Machine-learning estimates, not calculations

When the nearest-neighbour pair of the Sb-on-Si substitution and O at a site normally held by Si in diamond cubic Si (Fd-3m) is calculated with surrogate HSE06, the binding energy (Fermi level at the valence band's top) is 0.38 eV.
When Ag on Zn's site next to a vacancy of Zn in wurtzite ZnO (P63mc) is calculated with ML-HSE06, the binding energy of the pair in charge state -2 is 0.56 eV.
We ran ML-HSE06 on one S atom in place of a host O atom in the first coordination shell of substitutional Na on the Hf site in monoclinic HfO2 and found that its binding energy (positive if they attract) (Na_Hf(-3) + S_O(0) → Na_Hf–S_O(-3)) is 0.8 eV.
When the nearest-neighbour configuration of Zn at a site normally held by Ge and interstitial O in diamond-cubic Ge (Fd-3m) is calculated with ML-predicted HSE06, the binding energy (positive if they attract) (Zn_Ge(-2) + O_i(0) + 2 h⁺ → Zn_Ge–O_i(0)) is 0.21 eV.
We ran ML-predicted HSE06 on N on C's site next to Ru on Si's site in 4H-SiC (P63mc) and found that its E_B (neutral) is 2.2 eV.
When a complex of the Ga interstitial and the F interstitial at nearest-neighbour separation in α-GaN is calculated with surrogate HSE06, the equilibrium binding energy at mid-gap is 2.25 eV.
When the 1NN complex of the Ca-on-In substitution with one La atom in place of a host Ga atom in CuAu-I ordered InGaAs2 (P-4m2) (an ordered alloy) is calculated with estimated HSE06, the binding energy (positive if they attract) (Fermi level at mid-gap) is -0.06 eV.
We ran estimated HSE06 on Fe on Hf's site next to interstitial O in HfZrO4 (Pc) (an ordered alloy) and found that its binding energy (positive if they attract) (Fe_Hf(0) + O_i(0) → Fe_Hf–O_i(0)) is 0.56 eV.